Learned estimates of DFT results for possibly hypothetical materials.

- N4 Ta1 Zr3 (space group No. 221), (110)-oriented surface: ML-r2SCAN γ_surf 2.02 J m-2